Co2SrSi in R-3m by ML-r2SCAN -> intraband plasma frequency 4.31 eV
Ca2Y5ScIn5Pd10 in R-3m by ML-r2SCAN -> intraband plasma frequency 3.75 eV
Al2NiLi in Fm-3m by ML-r2SCAN -> intraband plasma frequency 6.91 eV
Y3Ni4B4C3 in I4/mmm by ML-r2SCAN -> intraband plasma frequency 3.28 eV
Hf3FePd12 in P4/mmm by ML-r2SCAN -> intraband plasma frequency 2.69 eV
Ti4GePt2N in P-6m2 by ML-r2SCAN -> intraband plasma frequency 3.10 eV
Al2Ni2Y3 in Pmmm by ML-r2SCAN -> intraband plasma frequency 3.29 eV
Ru7Co14FeAl14 in Ia-3 by ML-r2SCAN -> intraband plasma frequency 2.63 eV
CuPt4Mg in F-43m by ML-r2SCAN -> intraband plasma frequency 5.33 eV
Al2Ga2Mg in I4/mmm by ML-r2SCAN -> intraband plasma frequency 6.14 eV
Fe2Y5Te2 in Cmcm by ML-r2SCAN -> intraband plasma frequency 1.55 eV
Ti3MnO6 in I4_1/amd by ML-r2SCAN -> intraband plasma frequency 1.74 eV
Au4LaGe8Si in P4mm by ML-r2SCAN -> intraband plasma frequency 3.76 eV
SnPdY2 in P4/mmm by ML-r2SCAN -> intraband plasma frequency 4.20 eV
CuZn2Ti12N11 in Pm by ML-r2SCAN -> intraband plasma frequency 2.78 eV
AuPd3Cu2Ga3Mg in P-3m1 by ML-r2SCAN -> intraband plasma frequency 7.15 eV